Formula	Symmetry	Method	Result
La2Pt5Si2	P4/mmm	ML-DFT (r2SCAN)	binding energy per atom relative to free atoms (SOC included) 5.82 eV/atom
Cl8Co2CsNa	#2	ML-r2SCAN+U+rVV10	cell volume per atom 28.2 Å^3/atom